{"formula": "schafarzikite-type ZnSb2O4", "case": "tin-on-antimony substitution", "xc": "ML-hybrid DFT (HSE06)", "remark": "further charges may be stable", "transition level above valence band (+1/0) [eV]": 0.97}
{"formula": "LaMn2Al2Ag12Ir4Pt6", "sg": "Imma, #74", "xc": "ML-DFT (r2SCAN)", "bulk modulus [GPa]": 150}
{"formula": "BaMg2Si2O7", "sg": "C2/c, #15", "case": "at 300 K", "xc": "ML-DFT (r2SCAN)", "isotopically pure lattice thermal conductivity [W/(m K)]": 1.80}
{"formula": "TaC(100) [Fm-3m]/MgGeAs2(110) [I-42d] contact", "xc": "ML-r2SCAN+rVV10 with HSE06 band edges", "remark": "this method failed a lab check", "electron barrier [eV]": 0.89}
{"formula": "Al7GeTe5S4", "sg": "P4/nbm, #125", "xc": "ML-r2SCAN+rVV10", "remark": "without LO-TO splitting", "highest zone-center phonon frequency [cm⁻¹]": 487}
{"formula": "RuSb2(110) [Pnnm] with a ZnF2(100) [P42/mnm] overlayer", "xc": "ML-r2SCAN+rVV10", "remark": "this method failed a lab check", "work of separation [J/m²]": 0.62}
{"formula": "Nb4AlC3(0001) [P63/mmc]/BeAl2O4(100) [Pnma] contact", "xc": "ML-r2SCAN+rVV10 with HSE06 band edges", "remark": "this method failed a lab check", "electron barrier [eV]": 4.29}
{"formula": "Y2TiO5", "sg": "Pnma", "xc": "ML-DFT (r2SCAN)", "mean electron effective mass [electron masses]": 2.62}